# Surrogate-model predictions for possibly hypothetical materials (not calculations)

ML-r²SCAN+U run on Sr3Ta4FeCo4O18 (Pmmn) finished: electron band mass = 2.8 m₀
ML-DFT-r2SCAN run on Ta2Ni on Cd2SeTe(001) finished: interfacial energy σ = 0.7 J/m²